Estimated by a model fitted to DFT

estimated hybrid DFT (HSE06) run on InGaZnO4 in P2/m, Br on O's site next to Ge on In's site, an ordered alloy finished: binding energy of the complex (Fermi energy at the valence band edge, energy cost of separating the pair) = -0.54 eV
estimated hybrid DFT (HSE06) run on monoclinic Ga2O3, Mn-Hf pair (Mn_i–Hf_Ga) finished: binding energy of the complex (Hf_Ga^+1 + Mn_i^+2 -> (Hf_Ga–Mn_i)^+3, energy cost of separating the pair) = -0.89 eV
ML-predicted hybrid DFT (HSE06) run on monoclinic ZrO2, S-Ga pair (SO–GaZr) (remark: shallow levels aren't counted) finished: (+3/+1) thermodynamic transition level below the conduction band edge = 3.27 eV
ML-hybrid DFT (HSE06) run on bixbyite In2O3 in Ia-3, W on In's site next to interstitial Cr finished: binding energy of the complex (W_In^+3 + Cr_i^+2 -> (W_In–Cr_i)^+5, energy cost of separating the pair) = -1.87 eV
ML-hybrid DFT (HSE06) run on ZB GaAs, Ge-Cd pair (GeGa–CdGa) finished: binding energy of the complex (neutral defects, energy cost of separating the pair) = 1.65 eV
ML-estimated hybrid DFT (HSE06) run on C in Fd-3m, interstitial K next to interstitial Ni finished: binding energy of the complex (K_i^+1 + Ni_i^-1 + e⁻ -> (K_i–Ni_i)^-1, energy cost of separating the pair) = 1.99 eV
ML-hybrid DFT (HSE06) run on low quartz (SiO2), N-Cu pair (N_i–Cu_i) finished: binding energy of the complex (neutral defects, energy cost of separating the pair) = 4.63 eV
ML-estimated hybrid DFT (HSE06) run on alpha-SnO, Mn-Ga pair (MnSn–GaSn) finished: binding energy of the complex (Ga_Sn^+1 + Mn_Sn^0 -> (Ga_Sn–Mn_Sn)^+1, energy cost of separating the pair) = 0.21 eV
ML-predicted hybrid DFT (HSE06) run on ceria (CeO2), Sc-Na pair (ScCe–NaCe) (remark: shallow levels aren't counted) finished: (-2/-4) thermodynamic transition level above the valence band edge = 1.64 eV
estimated DFT (r2SCAN) run on ZnO in P63mc, #186, diffusion of interstitial N, wurtzite, q=+3 finished: migration barrier = 1.23 eV
ML-predicted hybrid DFT (HSE06) run on cubic Sc2O3 in Ia-3, Hf on Sc's site next to Hf on Sc's site finished: binding energy of the complex (Hf_Sc^-1 + Hf_Sc^0 -> (Hf_Sc–Hf_Sc)^-1, energy cost of separating the pair) = 0.45 eV
ML-predicted hybrid DFT (HSE06) run on alpha-Al2O3 in R-3c, Te on O's site next to interstitial K finished: binding energy of the complex (Te_O^+1 + K_i^+1 -> (Te_O–K_i)^+2, energy cost of separating the pair) = 0.01 eV